Properties predicted by machine learning for materials that may not exist:

According to ML-HSE06 + SOC, the Al0.3125Ga0.6875As0.75P0.25–Ga0.9375In0.0625As heterointerface, pseudomorphic on GaAs(001) (remark: this method failed a lab check) has a band offset VBM(Al0.3125Ga0.6875As0.75P0.25) − VBM(In0.0625Ga0.9375As) of -0.28 eV.